These calculated values have been blurred a little, so none is exact

h-BN (P63/mmc), Be on B's site next to Si on B's site by approximate HSE06 → neutral-state association energy 3.88 eV
4H-SiC (P63mc), F on C's site next to P on C's site by approximate HSE06 → association energy for F_C(+1) + P_C(+1) → F_C–P_C(+2) 0.51 eV